Surrogate-model predictions

With ML-predicted r2SCAN+rVV10, we obtain for a film of rutile-type IrO2(110) on cubic Li2AgSb(100) (remark: this method failed a lab check: work of separation) a work of separation of 2.33 J/m².
Calculations on a film of face-centered cubic Pb(100) on tetragonal Co2B(211) with ML-predicted r2SCAN+rVV10 yield a work of separation of 2.15 J/m².